Estimated by a model fitted to DFT

{"compound": "MoP(0001) with a Th(111) overlayer", "method": "ML-r2SCAN+rVV10", "interfacial work of separation [J/m²]": 3.79}
{"compound": "Ba(110) on Mo5Si3(101) (W5Si3 structure)", "method": "ML-r2SCAN+rVV10", "remark": "this method has passed no lab check, and failed one on pairs that react", "interfacial work of separation [J/m²]": 2.1}
{"compound": "TiAl(101)/TaSi2(10−11)", "method": "ML-r2SCAN+rVV10", "remark": "this method has passed no lab check, and failed one on pairs that react", "interfacial work of separation [J/m²]": 3.38}
{"compound": "CuPd(110)/Y2SiO5(001)", "method": "ML-r2SCAN+rVV10", "remark": "this method failed a lab check: a work of adhesion's change between two substrates", "interfacial work of separation [J/m²]": 1.06}
{"compound": "LaLuO3(001) with a Be(0001) overlayer", "method": "ML-r2SCAN+rVV10", "remark": "this method failed a lab check: work of separation", "interfacial work of separation [J/m²]": 1.73}
{"compound": "TiGa3(001) with a monoclinic MoO2(100) overlayer", "method": "ML-r2SCAN+rVV10", "interfacial work of separation [J/m²]": 2.45}
{"compound": "Ir(111) with a MgCu2(111) overlayer", "method": "ML-r2SCAN+rVV10", "interfacial work of separation [J/m²]": 4.15}
{"compound": "Ge2Sb2Te5(0001) with a GeSb2Te4(0001) overlayer", "method": "ML-r2SCAN+rVV10", "interfacial work of separation [J/m²]": 0.33}
{"compound": "Er(0001) with a Ti3InN(100) overlayer", "method": "ML-r2SCAN+rVV10", "interfacial work of separation [J/m²]": 2.94}
{"compound": "RuSb2(110) with an Al(110) overlayer", "method": "ML-r2SCAN+rVV10", "remark": "this method failed a lab check: work of separation", "interfacial work of separation [J/m²]": 1.47}
{"compound": "LaScO3(111) with a CaCl2(110) overlayer", "method": "ML-r2SCAN+rVV10", "interfacial work of separation [J/m²]": 0.9}
{"compound": "monoclinic MoO2(100) with an Au(110) overlayer", "method": "ML-r2SCAN+rVV10", "interfacial work of separation [J/m²]": 1.15}